Output of a DFT surrogate for real and hypothetical materials (not simulated directly).

When Te53Sb25Ge22 glass is calculated with an ML model of a learned potential, the density ρ is 5.8 g/cc.
When the (010) surface of Tl2Ti2O7 (space group C2/m) is calculated with ML-r2SCAN, the surface energy σ is 0.8 J/m².
We ran ML-RPBE on Zr2Li3Pd5(20-1) surface (space group No. 12) and found that its adsorption energy of OH calculated with the RPBE functional is -1.5 eV.
When Ca2LaMg2 (space group No. 63) is calculated with ML-r2SCAN, the incompressibility is 25 GPa.
We ran ML-r2SCAN on Sr6Gd2O9 (space group No. 162) and found that its modulus of rigidity is 56 GPa.
We ran ML-r2SCAN on non-crystalline W67Ni20Si13 (remark: a learned potential made the glass) and found that its density ρ is 15.9 g/cc.
We ran ML-r2SCAN on HfZn(100) surface (space group No. 62) and found that its surface energy σ is 2.0 J/m².
When the TiN (110)/ML GaTe contact is calculated with ML-r2SCAN+rVV10, the rigid work of separation is 1.1 J/m².
When ordered Hf0.875Zr0.125PdWO6 (space group No. 5) is calculated with ML-r2SCAN, the conduction-band effective mass is 5 m_e.
When Tb3Co2Ge4 (space group No. 12) is calculated with ML-r2SCAN, the formation energy from the elements is -0.7 eV atom⁻¹.
We ran ML-HSE06 on Co3Rh2Si3O12 (space group No. 230) and found that its high-frequency dielectric constant ε_∞ is 4.2.
We ran an ML model of a dielectric-dependent hybrid with spin–orbit coupling on the β-(AlxIn1−x)2O3 (x = 0.75)/β-Al0.25In0.25Ga1.5O3 interface, coherently strained to (−201)-oriented β-Ga2O3 (remark: this method failed a lab check) and found that its conduction band step from the first layer to the second layer is -0.9 eV.
When Sb4As3P3N2 (space group Pmmm) is calculated with ML-r2SCAN+rVV10, the estimated electronic band gap is 0.0 eV.
When NdGdS3 (space group No. 44) is calculated with ML-r2SCAN, the hole eff. mass is 0.8 m_e.
When Pr(Cd) in ordered Cd0.5Zn0.5O (space group No. 33) is calculated with ML-HSE06 (remark: further charges may be stable; 4f levels left out), the (0/+) charge transition level above the VBM is 1.5 eV.
When amorphous As49Sn38Mo13 oxide is calculated with ML-r2SCAN+rVV10 (remark: a learned potential made the glass), the density ρ is 5.0 g/cc.